PtBa2Mg3 in Cmmm, No. 65 was studied in ML-r2SCAN meta-GGA, where its absorption of a small sphere in water (400 to 700 nm) equals 32 μm²/μm³. Within ML-r2SCAN meta-GGA, Hf4MnPd5 in P4/mmm is found to have a spin polarisation of current of -2 %. Within ML-r²SCAN+rVV10, Cr4Al2Mn6Se15 in P-3m1, No. 164 is found to have a widest phonon gap of 35 cm-1. Ca3GeSe4 in Pm-3m, No. 221 was studied in ML-r²SCAN+rVV10, where its Young's modulus equals 93 GPa.